A fitted model's guesses:

compound; symmetry; theory; reflectance at 650 nm [%]
hexagonal B6Ti2W; No. 191; ML-r2SCAN; 60.5